Formula	Functional	Remark	n-type Schottky barrier [eV]
Fe(110) [Im3̄m] on a CaS(100) [Fm3̄m] substrate	ML-r²SCAN+rVV10 with HSE06 band edges	this method failed a lab check	0.55
Pm-3m Ti3AlN(110) on I-42d CuAlTe2(110)	ML-r²SCAN+rVV10 with HSE06 band edges	this method failed a lab check	1.26
Mo₂B(101) [I4/mcm] on a SrCaSn(100) [Pnma] substrate	ML-r²SCAN+rVV10 with HSE06 band edges	this method failed a lab check	0.12
I4/mmm MoSi2(101) on C2/c YNbO4(010)	ML-r²SCAN+rVV10 with HSE06 band edges	this method failed a lab check	0.61